Machine-learning estimates, not calculations

1. wurtzite GaN, F substituting for N and interstitial Be on neighbouring sites: ML-HSE06 binding energy when E_F lies at the conduction band's bottom 1.22 eV